1. TeCS (#166): ML-r2SCAN+rVV10 compression modulus 16.1 GPa
2. ScAg5Se4 (#12), (001) facet: ML-r²SCAN γ_surf 0.29 J/m2
3. a-Si20Ta9.6Sr8.8O38.8N22.8: ML-r²SCAN (remark: a learned potential made the glass) energy of formation -2.28 eV atom⁻¹
4. stack of two Mg2Tl2Se5 monolayers: ML-r2SCAN+rVV10 (remark: this method failed a lab check) interlayer separation energy 0.284 J/m2
5. Y3BSe6 (#129), (100) facet: ML-r2SCAN+rVV10 valence band maximum below the vacuum level 5.31 eV
6. Bi2EuO4I (#123): ML-r2SCAN and HSE06 clamped-ion dielectric permittivity ε(∞) 5.76
7. TiC contact on O-terminated diamond(111): ML-r²SCAN interface energy -5.58 J/m2
8. junction between AlSb and InP0.3125As0.6875 grown on In0.75Al0.25As(001): ML-HSE06+SOC (remark: this method failed a lab check) valence band offset ΔEv (positive if lower in InAs0.6875P0.3125) 0.44 eV
9. a-Al29.4Sc13.2O44.2N13.2: ML-r²SCAN (remark: a learned potential made the glass) predicted band gap (tail states included) 3.17 eV
10. C13H16Br2O3 (#2): ML-r2SCAN+rVV10 CBM effective mass 7.2 m₀
11. Pt2TeSe4 (#157), neutral Se monovacancy (V_{Se}), Se-rich limit: ML-r²SCAN formation energy 1.50 eV
12. LiPdPtSb (P4/nmm), (201) surface: ML-GGA-PBEsol E_vac − EF 4.08 eV
13. Sr0.5Ca0.5TiO3/YSc0.75In0.25O3 on GdScO3(001): an ML model of a dielectric-dependent hybrid+SOC (remark: this method failed a lab check) valence band offset ΔEv (positive if lower in YSc0.75In0.25O3) 0.27 eV
14. CuRuZrSc (#216): ML-r²SCAN shear modulus G 47.0 GPa
15. CrB contact on ZnO(0001): ML-r2SCAN with HSE06 band edges (remark: this method failed a lab check) n-type barrier height -0.41 eV
16. NdGa (Cmcm): ML-r²SCAN shear modulus G 36.2 GPa
17. ZnPd4Pt5 (C2221), (130) surface: ML-r²SCAN γ_surf 1.80 J/m2
18. TiVO5H (#14), (100) facet: ML-r2SCAN+U valence band maximum below the vacuum level 8.11 eV
19. Cs3AuI2 (C2/c), (023) surface, from the bulk band edges: ML-r2SCAN+rVV10 valence band maximum below the vacuum level 4.51 eV
20. HgMg4SiB4 (#187), (11-21) facet: an ML model of the study of adsorption in HSE06 (starting from r2SCAN's structures) NH3 adsorption energy (HSE06) -1.02 eV
21. tetragonal SnO(001)/cubic TiNiSn(110), coincidence cell 2: ML-r2SCAN+rVV10 with HSE06 band edges valence band offset ΔEv (positive if lower in TiNiSn) 0.25 eV
22. Ba2CaAs2 (#164), (10-11) facet: ML-r2SCAN+rVV10 valence band maximum below the vacuum level 2.77 eV
23. tetragonal V8N(100) contact on cubic SrTiO3(100): ML-r2SCAN+rVV10 with HSE06 band edges (remark: this method failed a lab check) n-type barrier height 0.25 eV
24. Bi6Ca5P4O25 (#13): ML-HSE06 with spin-orbit coupling predicted energy gap 3.08 eV